Estimates, from a fitted model

Table. ML-estimated polycrystalline Young's modulus [GPa].
NaAlSe1.75S0.25: 32
TiNbInW intermetallic: 200
Mn3MgAl4: 150
TbLiGe (terbium lithium germanide) (P4/nmm, #129): 110
Mg2.99Y0.01Sb1.48Bi0.52: 38
Li2CoGe (lithium cobalt germanide): 110
Hf6AlSiNi4: 190
Gd3TaO7 (gadolinium tantalum oxide): 190